formula, symmetry, functional, remark, result
amorphous B39Al28Ca24Si9 oxide, -, ML-r2SCAN, a learned potential made the glass, static dielectric constant 7.10
NiNb3UCsTe7Se2, P4mm, ML-r2SCAN+rVV10, -, bulk modulus 32.3 GPa